BaPt2Sb2 in P4/nmm; ML-r2SCAN; resistivity times mean free path along best axis 12.7 ×10⁻¹⁶ Ω m²
Mo4Nb5Ge in P4/mmm; ML-r2SCAN; absorption of a small sphere in water (700 to 1350 nm) 3.25 μm²/μm³